Estimates for ideal, clean interfaces

| Formula | Theory | Remark | Work of separation [J/m²] |
|---|---|---|---|
| Cu(100) (Fm-3m) grown on ZrO2(001) (P4_2/nmc) | ML-estimated r2SCAN+rVV10 | this method failed a lab check: work of separation | 1.1 |
| Pd(110) (Fm-3m) grown on Na2S(111) (Fm-3m) | ML-estimated r2SCAN+rVV10 | this method failed a lab check: work of separation | 1.3 |
| V-terminated V2AlC(0001)–Ir(111) interface | ML-estimated r2SCAN+rVV10 | this method has passed no lab check, and failed one on pairs that react | 6.3 |
| Ta2Se(001) (P4/nmm) grown on Mo3Ge(100) (Pm-3n) | ML-estimated r2SCAN+rVV10 | - | 1.9 |
| BaMoO3(100) (Pm-3m) grown on HoTl(100) (Pm-3m) | ML-estimated r2SCAN+rVV10 | - | 3.4 |
| YbSi2(10-11) (P6/mmm) grown on Co2FeAl(110) (Fm-3m) | ML-estimated r2SCAN+rVV10 | - | 3.1 |
| Pd2Ge(10-10) (P-62m) grown on Li(110) (Im-3m) | ML-estimated r2SCAN+rVV10 | - | 2.3 |
| YAg(100) (Pm-3m) grown on SrMg(110) (Pm-3m) | ML-estimated r2SCAN+rVV10 | - | 1.7 |
| Pm-3n W(110) on Pm-3m PaIr3(110) | ML-estimated r2SCAN+rVV10 | - | 5.8 |
| FePd(001) (P4/mmm) grown on Ti2AlN(0001) (P6_3/mmc) | ML-estimated r2SCAN+rVV10 | - | 5.3 |
| Er(0001) (P6_3/mmc) grown on MoSi2(110) (I4/mmm) | ML-estimated r2SCAN+rVV10 | - | 3.6 |
| HfB2(10-11) (P6/mmm) grown on Bi(0001) (R-3m) | ML-estimated r2SCAN+rVV10 | - | 1 |